Machine-learning estimates, not calculations

Task: estimate the ML-predicted r²SCAN result for diffusion of the Bi_Si-V_Si complex in 4H-SiC (space group P6_3mc) (+3 charge state).
Answer: migration barrier 6.02 eV

Task: estimate the ML-estimated HSE result for a sodium–silicon defect pair (Na_Al–Si_Al) in rhombohedral AlLaO3.
Answer: binding energy of the complex (positive if bound) for Na_Al (q = +1) + Si_Al (q = +1) → (Na_Al-Si_Al) (q = +2) 0.26 eV